Learned estimates of DFT results for possibly hypothetical materials (not simulated directly):

Task: estimate the ML-r2SCAN+rVV10 result for TiGeSe4 (2L) (remark: this method failed a lab check).
Answer: ideal work of separation 0.32 J m-2

Task: estimate the ML-r2SCAN+rVV10 result for bilayer Bi2Te3 (remark: this method failed a lab check).
Answer: ideal work of separation 0.30 J m-2

Q: What does ML-r2SCAN+rVV10 give for bilayer NaZr2O4(OH) (remark: this method failed a lab check)?
A: The ideal work of separation is 0.49 J m-2.

Task: estimate the ML-r2SCAN+rVV10 result for Cu2WSe4 (2L) (remark: this method failed a lab check).
Answer: ideal work of separation 0.31 J m-2

Task: estimate the ML-r2SCAN+rVV10 result for AgNH3Br (2L) (remark: this method failed a lab check).
Answer: ideal work of separation 0.33 J m-2

Q: What does ML-r2SCAN+rVV10 give for TaNiTe5 (2L) (remark: this method failed a lab check)?
A: The ideal work of separation is 0.35 J m-2.

Q: What does ML-r2SCAN+rVV10 give for WPS3 (2L) (remark: this method failed a lab check)?
A: The ideal work of separation is 0.30 J m-2.

Q: What does ML-r2SCAN+rVV10 give for Hf2AsS2 (2L) (remark: this method failed a lab check)?
A: The ideal work of separation is 0.33 J m-2.

Q: What does ML-r2SCAN+rVV10 give for ZnAsSe3 (2L) (remark: this method failed a lab check)?
A: The ideal work of separation is 0.27 J m-2.

Q: What does ML-r2SCAN+rVV10 give for Zn3Si2O5(OH)4 (2L) (remark: this method failed a lab check)?
A: The ideal work of separation is 0.35 J m-2.

Task: estimate the ML-r2SCAN+rVV10 result for bilayer SrBr2O4 (remark: this method failed a lab check).
Answer: ideal work of separation 0.37 J m-2

Q: What does ML-r2SCAN+rVV10 give for Pt2GeS3 (2L) (remark: this method failed a lab check)?
A: The ideal work of separation is 0.51 J m-2.

Q: What does ML-r2SCAN+rVV10 give for La2Ge5 (2L) (remark: this method failed a lab check)?
A: The ideal work of separation is 0.37 J m-2.

Task: estimate the ML-r2SCAN+rVV10 result for bilayer BiSe2O5(OH) (remark: this method failed a lab check).
Answer: ideal work of separation 0.30 J m-2

Task: estimate the ML-r2SCAN+rVV10 result for VSe2Br2 (2L) (remark: this method failed a lab check).
Answer: ideal work of separation 0.23 J m-2

Q: What does ML-r2SCAN+rVV10 give for Ta2PdTe6 (2L) (remark: this method failed a lab check)?
A: The ideal work of separation is 0.35 J m-2.